Estimates only: a machine-learned model predicted what each named method would give, and no value below is a calculation or measurement. Some random noise has been added.

ML-HSE06 predicts the E_bind (positive if bound) for neutral defects for the complex formed by an interstitial Pt atom and an interstitial Zr atom in α-SnO to be 1.7 eV.
Method: ML-HSE06; property: binding energy (positive if they attract) (between neutral defects); structure: the vacancy-Ni pair (Va_O–Ni_Si) in sinoite (disilicon dinitride oxide); value: 4.0 eV.
With the ML-HSE06 functional, the binding energy of the complex (neutral pair from neutral constituents, positive = bound) for Cu at an interstitial site paired with a Pt dopant on a B site (Cu_i–Pt_B) in h-BN works out to 2.43 eV.
Method: ML-HSE06; property: E_bind (isolated defects minus complex) for neutral defects; structure: a vacancy of C next to As on Si's site in 4H-SiC (P63mc); value: 2.1 eV.
The table lists the ML-HSE06 binding energy of the complex for neutral defects (positive = bound) for Bi on As's site next to S on As's site in zinc-blende AlAs (F-43m) as about 0.38 eV.
In this work, the binding energy (positive if they attract) (between neutral defects) for a pair made of Bi at the Ga position and C at the N position in gallium nitride at the ML-HSE06 level is 3.78 eV.
Using ML-HSE06, we find that the binding energy of the complex (neutral pair from neutral constituents, energy cost of separating the pair) for a C_O-S_i pair in C-type Sc2O3 is about 3.11 eV.
The ML-HSE06 E_bind for neutral pair from neutral constituents (positive = bound) for a defect pair of an interstitial vanadium atom and antimony incorporated on the oxygen sublattice in hexagonal La2O3 is 4.0 eV.
Density functional theory with ML-HSE06 puts the binding energy (positive means attraction) for neutral pair from neutral constituents for a defect pair of an interstitial platinum atom and tin incorporated on the indium sublattice (Pt_i–Sn_In) in CuAu-type InGaAs2 (ordered alloy phase) at about 0.12 eV.
With ML-HSE06, the pair binding energy (neutral defects, positive if bound) for the Zr_i–Na_i center in ZrSiO4 (I41/amd, No. 141) is about -0.2 eV.
Note on a Cu-on-Si substitution paired with a P-on-O substitution in alpha-quartz silica (P3_221): E_bind (positive means attraction) for neutral defects with ML-HSE06 is 4.9 eV.
Within the ML-HSE06 approximation, the binding energy for neutral defects (isolated defects minus complex) for hydrogen in an interstitial position paired with substitutional nitrogen on the selenium site (H_i–N_Se) in zinc-blende ZnSe (F-43m, No. 216) takes the value 3.7 eV.
For reference, the ML-HSE06 pairwise binding energy for the nearest-neighbour pair of a single Ag adatom and the Sc_Mo substitutional defect in MoSe₂ monolayer (remark: all defects neutral) is 1.8 eV.
The ML-HSE06 result for the defect-pair binding energy of Zr occupying one Te site next to a single Cr adatom in MoTe₂ monolayer (remark: all defects neutral) is 1.71 eV.
For interstitial Co next to interstitial Zn in alpha-SnO (P4/nmm), ML-HSE06 gives the binding energy Eb (neutral defects, positive = bound) as 1.4 eV.
The ML-HSE06 value of the neutral complex binding energy for MoTe₂ monolayer containing F occupying one Mo site and one Bi atom in place of a host Mo atom as nearest neighbours is 1.83 eV.
Checked the ML-HSE06 Eb for neutral defects (energy cost of separating the pair) for As_Ge-O_i in rutile GeO2 and got 1.86 eV.
